## EuCu2LaCa2O7 [P-1]
ML-DFT (r2SCAN) results
electron band mass: 6.1 m_0